Surrogate-model predictions

With ML-HSE, we obtain for the yttrium-iron pair (Y_Al–Feᵢ) in alpha-Al₂O₃ an E_bind (Y_Al⁰ + Feᵢ⁰ + 2 e⁻ → (Y_Al–Feᵢ)²⁻, positive = bound) of 0.63 eV.
With surrogate HSE, we obtain for the vacancy-chromium pair (Va_Hf–Crᵢ) in baddeleyite-type HfO₂ an E_bind (neutral pair from neutral constituents, positive = bound) of 7.94 eV.